Estimates for ideal, clean interfaces

{"compound": "P6/mmm NbAu2(10-10)/Pnma NiSi(001)", "method": "ML-estimated r2SCAN+rVV10", "work of separation [J/m²]": 3.88}
{"compound": "Pm-3m MgAu(100)/Cmcm BaPd(010)", "method": "ML-estimated r2SCAN+rVV10", "work of separation [J/m²]": 1.59}